ML-r²SCAN gives SmZn2Si2 (space group I4/mmm, tetragonal) a shear modulus of 37.4 GPa. ML-r²SCAN gives Pd2AuZn4 (space group I4/mmm, tetragonal) a shear modulus of 37.2 GPa. ML-r²SCAN gives BaTlIn3S8 (space group P63mc, hexagonal) a shear modulus of 15.2 GPa. ML-r²SCAN gives BaPdP2 (space group P-3m1, trigonal) a shear modulus of 32.0 GPa. ML-r2SCAN+rVV10 predicts that normal spinel magnesium indium sulfide has a shear modulus of 27.0 GPa. ML-r2SCAN+rVV10 gives Rb2Al2P2S9 (space group Pmn21, orthorhombic) a shear modulus of 9.0 GPa. ML-GGA-PBEsol gives InAs4NbO4Te2 (space group P4/mmm, tetragonal) a shear modulus of 29.1 GPa. ML-r2SCAN+rVV10 gives NiSn2Te3 (space group P4/mmm, tetragonal) a shear modulus of 26.6 GPa. ML-r²SCAN predicts that Pd4PtAg5 (space group P4/mmm, tetragonal) has a shear modulus of 42.6 GPa. ML-r²SCAN gives HfRuZn4 (space group F-43m, cubic) a shear modulus of 98 GPa. ML-r2SCAN+rVV10 gives LiNb2Br11 (space group Ia-3, cubic) a shear modulus of 8.1 GPa. ML-r²SCAN gives CaAu4Sn2 (space group C2/m) a shear modulus of 18.2 GPa. ML-r²SCAN predicts that RbLuMgS3 (space group Cmcm, orthorhombic) has a shear modulus of 19.3 GPa. ML-r²SCAN predicts that MgCo4Ga5 (space group P4/mmm) has a shear modulus of 60 GPa. ML-r²SCAN predicts that Ag3Mg6ZnAl2Te12 (space group I-42m) has a shear modulus of 10.2 GPa. ML-r²SCAN gives Na3YI2Br4 (space group P21/c) a shear modulus of 7.7 GPa. ML-r²SCAN predicts that Y2GeWO8 (space group P1, triclinic) has a shear modulus of 57 GPa. ML-r²SCAN gives Y3NiIn3Sn2 (space group Cccm, orthorhombic) a shear modulus of 39.2 GPa. ML-r²SCAN gives NiAuAl3 (space group P3m1) a shear modulus of 81 GPa. ML-r2SCAN+rVV10 predicts that NaGeBi (space group P4/nmm, tetragonal) has a shear modulus of 11.4 GPa. ML-r2SCAN+rVV10 predicts that Rb2PdNbTe6 (space group Fm-3m, cubic) has a shear modulus of 20.3 GPa. ML-r²SCAN gives CaIn2Si9 (space group R-3m) a shear modulus of 43.0 GPa. ML-r²SCAN gives Pt2NiGe3 (space group Fmmm, orthorhombic) a shear modulus of 49.0 GPa. ML-r2SCAN+rVV10 predicts that Ta3CBi2 (space group Immm, orthorhombic) has a shear modulus of 29.1 GPa. ML-r²SCAN predicts that Y2Ga9Sn (space group P4/mmm, tetragonal) has a shear modulus of 21.4 GPa. ML-r²SCAN predicts that La2PdCu (space group P21/m) has a shear modulus of 12.4 GPa. ML-r²SCAN predicts that Ca2OsGa3 (space group P63/mmc, hexagonal) has a shear modulus of 52 GPa. ML-r²SCAN predicts that Nb6Ni23Pd5Pt2 (space group P312, trigonal) has a shear modulus of 89 GPa. ML-r²SCAN predicts that PtZn2Al20 (space group Fd-3m) has a shear modulus of 45.0 GPa. ML-r2SCAN+rVV10 gives LiCo2S4 (space group Fd-3m, cubic) a shear modulus of 29.3 GPa. ML-r²SCAN predicts that Ba5CaO6 (space group C2/m) has a shear modulus of 38.9 GPa. ML-r²SCAN predicts that Y2ScAlN (space group P4/mmm, tetragonal) has a shear modulus of 76 GPa.